Estimated by a model fitted to DFT

Within ML-r²SCAN+rVV10, Fm-3m Ir(111) on Pnma Ni2Ge(101) is found to have a separation work of 4.1 J m-2.
Within ML-r²SCAN+rVV10, Pnma TiB(101) on Cmcm SrSn(001) is found to have a separation work of 1.8 J m-2.
Fm-3m Pb(100) on Pm-3m YPt3(100) was studied in ML-r²SCAN+rVV10, where its separation work equals 2.8 J m-2.
the ScAl3(110) (Pm-3m)/ZrRh3(100) (Pm-3m) interface was studied in ML-r²SCAN+rVV10, where its separation work equals 4.7 J m-2.
the Ag2O3(110) (Fdd2)/MgI2(0001) (P-3m1) interface was studied in ML-r²SCAN+rVV10, where its separation work equals 0.4 J m-2.
Within ML-r²SCAN+rVV10, the Ir(111) (Fm-3m)/Sc5Ge3(10-11) (P63/mcm) interface is found to have a separation work of 4 J m-2.
the TiSb2(112) (I4/mcm)/K2SiF6(111) (Fm-3m) interface was studied in ML-r²SCAN+rVV10 (remark: this method failed a lab check: work of separation), where its separation work equals 0.4 J m-2.
Within ML-r²SCAN+rVV10, the Sb2Se3(100) (Pnma)/SrSnO3(001) (Pnma) interface is found to have a separation work of 0.6 J m-2.
the Ni3Sn4(20-1) (C2/m)/PtSi(101) (Pnma) interface was studied in ML-r²SCAN+rVV10, where its separation work equals 2.5 J m-2.
the Na3OCl(100) (Pm-3m)/LiO(10-12) (P63/mmc) interface was studied in ML-r²SCAN+rVV10, where its separation work equals 1.2 J m-2.
R-3c Ti2O3(01-12) on Fm-3m Au(100) was studied in ML-r²SCAN+rVV10, where its separation work equals 1.7 J m-2.
Ga(010) on top of Ni2Si(100) was studied in ML-r²SCAN+rVV10 (remark: this method has passed no lab check, and failed one on pairs that react), where its ideal work of separation (W_sep) equals 2.7 J m-2.
Within ML-r²SCAN+rVV10, the Y3Ge5(001) (Fdd2)/BAs(110) (F-43m) interface (remark: this method failed a lab check: work of separation) is found to have a separation work of 1.4 J m-2.
the Cu2GeSe3(010) (Cc)/InI(111) (Cmcm) interface was studied in ML-r²SCAN+rVV10, where its separation work equals 0.4 J m-2.
Within ML-r²SCAN+rVV10, the TaN(10-11) (P-62m)/CaZnF4(001) (I41/a) interface (remark: this method failed a lab check: work of separation) is found to have a separation work of 1.5 J m-2.
Within ML-r²SCAN+rVV10, the Co(10-10) (P63/mmc)/Hf2S(10-10) (P63/mmc) interface is found to have a separation work of 3.6 J m-2.
Within ML-r²SCAN+rVV10, the ScN(100) (Fm-3m)/BeO(10-10) (P63mc) interface is found to have a separation work of 0.8 J m-2.
Within ML-r²SCAN+rVV10, I4/mmm Rb2HgO2(001) on P-4m2 AlInAs2(001) [zincblende (100)] is found to have a separation work of 0.6 J m-2.
Fm-3m LuS(100) on Cmcm SrSn(010) was studied in ML-r²SCAN+rVV10, where its separation work equals 0.6 J m-2.
Within ML-r²SCAN+rVV10, the TlBr(100) (Pm-3m)/CaHI(001) (P4/nmm) interface is found to have a separation work of 0.2 J m-2.
the W2B(211) (I4/mcm)/WN(10-10) (P-6m2) interface was studied in ML-r²SCAN+rVV10, where its separation work equals 3 J m-2.
the SbI3(0001) (R-3)/AlP(100) (F-43m) interface was studied in ML-r²SCAN+rVV10, where its separation work equals 0.4 J m-2.
Within ML-r²SCAN+rVV10, the Lu(0001) (P63/mmc)/PtGeSe(010) (Pca21) interface (remark: this method failed a lab check: work of separation) is found to have a separation work of 2.9 J m-2.
Within ML-r²SCAN+rVV10, the Ti2AlC(0001) (P63/mmc)/6H SiC(10-10) interface (remark: this method failed a lab check: work of separation) is found to have a separation work of 4.8 J m-2.